Task: estimate the ML-r²SCAN result for ZrSi on Ge(111).
Answer: energy per unit interface area 0.6 J/m²

Task: estimate the ML-r²SCAN result for CaSi on AlAs(001).
Answer: energy per unit interface area -0.3 J/m²

Task: estimate the ML-r²SCAN result for BaSi on SiGe(110).
Answer: energy per unit interface area 0.4 J/m²

Task: estimate the ML-r²SCAN result for GdSi on InGaAs2(001).
Answer: energy per unit interface area -0.5 J/m²

Task: estimate the ML-r²SCAN result for Pb on GaSb(001).
Answer: energy per unit interface area 0.4 J/m²

Q: What does ML-r²SCAN give for TaB2 on 4H-SiC(000-1)?
A: The energy per unit interface area is 1.3 J/m².

Task: estimate the ML-r²SCAN result for IrGe on BeTe(110).
Answer: energy per unit interface area 1.1 J/m²

Q: What does ML-r²SCAN give for MgIr2 on ZnTe(001)?
A: The energy per unit interface area is 0.7 J/m².

Q: What does ML-r²SCAN give for CrB on GaAs(110)?
A: The energy per unit interface area is 2.2 J/m².

Q: What does ML-r²SCAN give for YIn3 on CdTe(110)?
A: The energy per unit interface area is 0.0 J/m².

Task: estimate the ML-r²SCAN result for LaS on Ge(111).
Answer: energy per unit interface area 0.6 J/m²

Task: estimate the ML-r²SCAN result for NiZn on diamond(110).
Answer: energy per unit interface area 4.1 J/m²

Q: What does ML-r²SCAN give for Ti2N on GaN(0001)?
A: The energy per unit interface area is -0.1 J/m².

Q: What does ML-r²SCAN give for TaNi2 on AlAs(110)?
A: The energy per unit interface area is 1.1 J/m².

Task: estimate the ML-r²SCAN result for TiN on Si(111), with segregated Te.
Answer: energy per unit interface area 1.7 J/m²

Task: estimate the ML-r²SCAN result for La3In on ZnO(0001).
Answer: energy per unit interface area -6.2 J/m²

Q: What does ML-r²SCAN give for ZrC on Si(001), with segregated C?
A: The energy per unit interface area is 1.2 J/m².

Q: What does ML-r²SCAN give for IrO2 on 4H-SiC(000-1)?
A: The energy per unit interface area is -3.7 J/m².

Q: What does ML-r²SCAN give for Ni2Si on AlGaN2(000-1)?
A: The energy per unit interface area is 2.2 J/m².

Q: What does ML-r²SCAN give for Au3Zn on Si(001), with As segregated at the interface?
A: The energy per unit interface area is 0.5 J/m².

Q: What does ML-r²SCAN give for TiRe on Si(111)?
A: The energy per unit interface area is 0.3 J/m².

Task: estimate the ML-r²SCAN result for Tl on Ge(110).
Answer: energy per unit interface area 0.7 J/m²

Task: estimate the ML-r²SCAN result for PtSn2 on BAs(001).
Answer: energy per unit interface area 0.7 J/m²

Task: estimate the ML-r²SCAN result for Mg2La on ZnO(000-1).
Answer: energy per unit interface area -6.9 J/m²

Q: What does ML-r²SCAN give for Ni3Sb on AlGaN2(000-1)?
A: The energy per unit interface area is 1.9 J/m².

Q: What does ML-r²SCAN give for V2AlC on ZnTe(001)?
A: The energy per unit interface area is 0.9 J/m².

Task: estimate the ML-r²SCAN result for Zn on GaN(10-10).
Answer: energy per unit interface area 1.2 J/m²

Task: estimate the ML-r²SCAN result for CaAu5 on ZnO(000-1).
Answer: energy per unit interface area -0.3 J/m²

Q: What does ML-r²SCAN give for V3Pd on BeTe(001)?
A: The energy per unit interface area is 1.1 J/m².

Q: What does ML-r²SCAN give for LaC2 on Ge(110)?
A: The energy per unit interface area is -0.2 J/m².

Task: estimate the ML-r²SCAN result for Ta5Sb4 on ZnS(110).
Answer: energy per unit interface area 0.9 J/m²

Task: estimate the ML-r²SCAN result for Pd5In3 on InGaP2(001).
Answer: energy per unit interface area 0.7 J/m²